# Neural-network predictions for materials that may not exist

C₆H₁₄F₂MoN₂O₄ (C2/c)
functional: ML-r2SCAN+rVV10
electron band mass: 21.7 m_0

magnesium zirconate (P1̄)
functional: ML-DFT (r2SCAN)
electron band mass: 2.27 m_0

CoZr₄(PO₄)₆ (R3̄)
functional: ML-r2SCAN+U
electron band mass: 32 m_0

CeMoO3Br (R-3m)
functional: ML-r2SCAN+U
electron band mass: 15.3 m_0